Estimates, from a fitted model

Columns: ML-estimated thermal conductivity [W/(m K)]; ML-estimated volume per atom [Å³]; ML-estimated Debye temperature [K]; ML-estimated formation enthalpy [eV per atom]
Sr0.21Ca0.79Fe2As2, 2.55 17.80 259 -0.61
Eu2SiS5, 1.72 22.2 271 -1.72
ScAgTe2, 1.00 26.8 184 -0.92
Li2YAuF8, 1.64 12.40 312 -2.91
CsBeBi, 3.13 34.2 158 -0.22
Ba3Al2S6, 1.04 26.5 240 -2.04
La4Zr(SeO)4, 1.76 21.2 283 -3.06
Nb2PdS6, 13.0 18.96 269 -0.90
Re3Te4Cl, 1.30 26.1 154 -0.30
RbCaBr2Cl, 0.97 33.2 180 -2.40
Ba3MoNbO8.48N0.02, 1.10 15.33 321 -2.95
SmEuAgO3, 2.19 16.07 297 -2.75
NaLaW2O6, 4.87 12.44 406 -2.54
SnB4Te7, 2.23 24.9 205 -0.02
CoInAlTe4, 1.66 30.3 194 -0.41
Nb4Si0.9Ge0.1Te4, 1.05 24.6 222 -0.57